# A fitted model's guesses for materials that may not exist

We ran ML-r2SCAN+rVV10 with HSE06 band edges on a Cu(111) coating on CeO$_2$(110) (fluorite type) and found that its electron injection barrier is 0.94 eV.